Estimates from a network trained on simulations (not calculations).

According to ML-r2SCAN meta-GGA, Zr₄PAs₃ in P6₃/mmc, No. 194 has a volume of 19.9 Å³/atom.
At the ML-r²SCAN+rVV10 level, KSnAsO5 in Pbam shows a cohesive energy with spin-orbit coupling of 4.42 eV/atom.
According to ML-r2SCAN meta-GGA, Sr₄Zn₁₀SnPb in Fm-3m, No. 225 has a states at Fermi level with spin-orbit coupling of 0.374 per eV per atom.
At the ML-r2SCAN meta-GGA level, Ir₆Ga₂BN in Fm-3m, No. 225 shows a longitudinal sound speed of 5.02 km/s.